Estimated by a model fitted to DFT

Compound, Symmetry, System, Method, Remark, ε(4−/5−) − E_v [eV]
monoclinic HfO2, P21/c, Fe on Hf's site next to O on Hf's site, estimated HSE06, shallow levels aren't counted, 4.73